Within ML-r2SCAN, CaZn₂Rh₃ (space group P6/mmm) is found to have a K_0 of 136 GPa.